Machine-learning estimates, not calculations

estimated r²SCAN+rVV10 run on P6̄m2 WC(101̄0) deposited on Fm3̄m LiF(100) (remark: this method failed a lab check: work of separation) finished: ideal work of separation = 0.26 J m⁻²